GaTi2V2S8 [Imm2], (010) facet by ML-GGA-PBEsol -> γ_surf 0.42 J m⁻²
V2O5 [P-1] by ML-HSE -> predicted band-gap energy 2.94 eV
Nb6Zn6N [Fd-3m], (110) facet by ML-r²SCAN -> ΔE_O* (r2SCAN) -2.95 eV
amorphous Ge47Te25Se28 by ML-r2SCAN+rVV10 (remark: a learned potential made the glass) -> mass density (ρ) 5.12 g/cm^3
Ni3GaTeSe [P6_3mc], selenium hopping between interstitial positions, path: the easiest by ML-r2SCAN+rVV10 on a learned potential's paths -> Em 0.64 eV
CaTcO3 [Pm-3m] by ML-r²SCAN -> shear modulus μ 91 GPa
MgAs [Pbca], (001) facet by ML-r²SCAN -> valence band maximum below the vacuum level 4.55 eV
Y2Mg3Ru [P4/mmm] by ML-r²SCAN -> E_f -0.20 eV/atom